CaNb2O4(100)/ceria(111) heterojunction by ML-r²SCAN+rVV10 with HSE06 band edges -> valence band offset of CaNb2O4 with respect to CeO2 2.66 eV
titanium trisulfide (001)/antimony telluride (0001) heterojunction by ML-r²SCAN+rVV10 with HSE06 band edges -> valence band offset of TiS3 with respect to Sb2Te3 -0.86 eV
Ba2ZnBi2(110)/aluminum carbide (0001) heterojunction by ML-r²SCAN+rVV10 with HSE06 band edges -> valence band offset of Ba2ZnBi2 with respect to Al4C3 1.79 eV
lanthanum yttrium oxide (001)/Cu2ZnSiTe4(001) heterojunction by ML-r²SCAN+rVV10 with HSE06 band edges -> valence band offset of LaYO3 with respect to Cu2ZnSiTe4 -2.32 eV
Pn-3m SiC2N4(100) on Fd-3m C(111) by ML-r²SCAN+rVV10 with HSE06 band edges -> valence band offset of SiC2N4 with respect to C -0.11 eV
cadmium germanium arsenide (101)/yttrium oxyfluoride (01-12) heterojunction, lattice match 2 by ML-r²SCAN+rVV10 with HSE06 band edges -> valence band offset of CdGeAs2 with respect to YOF 3.38 eV
Bi2TeO6(010)/Sr4P2O(001) heterojunction, lattice match 2 by ML-r²SCAN+rVV10 with HSE06 band edges -> valence band offset of Bi2TeO6 with respect to Sr4P2O -1.98 eV
zinc monoarsenide (010)/RbHoO2(10-14) heterojunction, lattice match 2 by ML-r²SCAN+rVV10 with HSE06 band edges (remark: 4f levels left out) -> valence band offset of ZnAs with respect to RbHoO2 1.89 eV
magnesium bromide (0001)/rhombohedral alumina(01-12) heterojunction by ML-r²SCAN+rVV10 with HSE06 band edges -> valence band offset of MgBr2 with respect to Al2O3 0.08 eV
strontium metasilicate (10-1)/barium stannate (100) heterojunction, lattice match 2 by ML-r²SCAN+rVV10 with HSE06 band edges -> valence band offset of SrSiO3 with respect to BaSnO3 -0.97 eV
t-ZrO2(101)/tellurium trioxide (01-12) heterojunction by ML-r²SCAN+rVV10 with HSE06 band edges -> valence band offset of ZrO2 with respect to TeO3 1.28 eV
magnesium oxide (100)/BiCuS2(001) heterojunction by ML-r²SCAN+rVV10 with HSE06 band edges -> valence band offset of MgO with respect to BiCuS2 -0.66 eV